ML-DFT-r2SCAN predicts that HfCO4 (P2/c) has a bulk modulus K of 172 GPa.
ML-DFT-PBEsol predicts that Pt2CuBe (Fm-3m) has a bulk modulus K of 233 GPa.